Output of a DFT surrogate for known or invented materials (not first-principles results)

- trigonal rubidium bismuth indium oxide (Rb$_{2}$Bi$_{2}$In$_{2}$O$_{7}$) (No. 164): ML-r2SCAN hole mass 6.0 m0
- orthorhombic sodium calcium vanadium fluoride (NaCaVF$_{6}$) (No. 73): ML-r²SCAN+U+rVV10 hole mass 31.9 m0
- silver beryllium aluminum oxide AgBe3AlO5 (R-3m): ML-r2SCAN hole mass 1.79 m0
- monoclinic CdIn$_{2}$Cl$_{2}$F$_{2}$ (No. 12): ML-r²SCAN+rVV10 hole mass 1.25 m0